Estimated by a model fitted to DFT

Task: estimate the ML-predicted DFT-HSE06 result for Vac(Si)-mediated Bi(Si) diffusion in silicon carbide (F-43m, #216) (3C, q = -2).
Answer: migration barrier 3.81 eV

Q: What does ML-estimated DFT-HSE06 give for a cadmium dopant on a silicon site next to a germanium dopant on a silicon site in quartz (silicon dioxide) (P3_221, #154)?
A: The complex binding energy (Cd(Si)• + Ge(Si)× → (Cd(Si)-Ge(Si))•, isolated defects minus complex) is 0.21 eV.

Q: What does estimated DFT-HSE06 give for a chlorine dopant on an arsenic site next to a zirconium dopant on a boron site in c-boron arsenide?
A: The complex binding energy (Cl(As)•• + Zr(B)• → (Cl(As)-Zr(B))•••, isolated defects minus complex) is -0.47 eV.

Task: estimate the estimated DFT-HSE06 result for a calcium dopant on a gallium site next to a hafnium dopant on a gallium site in wurtzite gallium(III) nitride.
Answer: complex binding energy (Ca(Ga)′ + Hf(Ga)• → (Ca(Ga)-Hf(Ga))×, isolated defects minus complex) 0.57 eV